# Values estimated by a neural network for real and hypothetical materials (not simulated directly)

Crystal  Space group  Case  Functional  Result
Ca$_{2}$NbN$_{3}$ (calcium niobium nitride)  I4/m  -  ML-r2SCAN  static dielectric constant κ 13
NaCoPO4  Pnma  -  ML-HSE06  estimated electronic band gap 4.7 eV
AlZnAsS  R3m  (11-20) slab, from the bulk band edges  ML-HSE06  valence band maximum below the vacuum level 5.8 eV
GaAl$_{4}$P$_{5}$ (gallium aluminum phosphide)  I-4  (100) slab  ML-r2SCAN  surface energy 1.1 J/m²